{"formula": "Cu₃TaS₄(100) (P4̄3m) with an Au(111) (Fm3̄m) overlayer", "xc": "ML-r²SCAN+rVV10", "remark": "this method failed a lab check", "ideal work of separation (W_sep) [J m-2]": 0.9}
{"formula": "YPt₂(110) (Fd3̄m)/RbF(100) (Fm3̄m)", "xc": "ML-r²SCAN+rVV10 with HSE06 band edges", "remark": "this method failed a lab check", "Schottky barrier height for electrons [eV]": 0.7}
{"formula": "Ca3GeSe3S", "sg": "Pmn21", "xc": "ML-r²SCAN+rVV10", "m_e* [m_0]": 0.3}
{"formula": "GeS₂", "sg": "P2₁/c", "case": "O replacing S, under the most favorable growth conditions for the defect", "xc": "ML-r²SCAN+rVV10 with HSE06 band edges", "remark": "further charges may be stable", "formation energy for E_F in the middle of the band gap [eV]": 0.3}
{"formula": "AuZn(100) (Pm3̄m)/As₂Se₃(010) (P2₁/c)", "xc": "ML-r²SCAN+rVV10 with HSE06 band edges", "remark": "this method failed a lab check", "Schottky barrier height for electrons [eV]": 1.1}
{"formula": "TiBa₃Ge₂O₉", "sg": "P3̄m1", "xc": "ML-HSE06", "estimated energy gap [eV]": 3.1}
{"formula": "La₈FeSi₆Ni", "sg": "P1", "xc": "ML-r²SCAN", "unscreened plasma frequency [eV]": 1.1}
{"formula": "ZnB10C4", "sg": "P1", "xc": "ML-HSE06", "estimated energy gap [eV]": 1.0}
{"formula": "MnH₂S₂O₈", "sg": "P2₁/c", "case": "calculated at 300 K", "xc": "ML-r²SCAN+U", "phonon thermal conductivity of the isotopically pure crystal [W/mK]": 1.5}
{"formula": "Cmcm BaPd(010) on I4/mmm WSi2(101)", "xc": "ML-r²SCAN+rVV10", "remark": "this method failed a lab check", "ideal work of separation (W_sep) [J m-2]": 1.7}
{"formula": "Pr6Sc6BP", "sg": "P-31m", "xc": "ML-r²SCAN", "remark": "without LO-TO splitting", "highest Γ-point phonon frequency [cm^-1]": 359}
{"formula": "Ba2GaGeN", "sg": "P21/m", "case": "Sn on Ge's site", "xc": "ML-r²SCAN+rVV10 with HSE06 band edges", "remark": "further charges may be stable", "ε(-/0) − E_v [eV]": 0.5}
{"formula": "La₅AsSe₄", "sg": "I4/mmm", "case": "(001) face", "xc": "ML-r²SCAN", "fluorine adsorption energy calculated with the r²SCAN functional [eV]": -2.3}
{"formula": "Ru(101̄1) (P6₃/mmc) with a Cr₂AlC(0001) (P6₃/mmc) overlayer, coincidence cell 4", "xc": "ML-r²SCAN+rVV10", "remark": "this method failed a lab check", "ideal work of separation (W_sep) [J m-2]": 6.1}
{"formula": "P", "sg": "Cmce", "case": "dilute Fe solute", "xc": "ML-r²SCAN+rVV10", "heat of solution with respect to the pure elemental solute [eV]": 0.9}
{"formula": "AlOCl", "sg": "Pca21", "case": "(010) surface", "xc": "ML-r²SCAN+rVV10", "ionization potential (IP) [eV]": 8.3}